Calculated results with some random noise added

## corundum Al$_2$O$_3$, interstitial Ge (Ge$_{i}$) diffusion, charge state +4
approximate r2SCAN results
migration barrier (in all three dimensions): 3.71 eV

## AlN, complex formed by C at the N position and a missing Al atom
approximate HSE06 results
remark: C_N–v_Al can rearrange into a lower defect
transition level below conduction band (-2/-3): 2.28 eV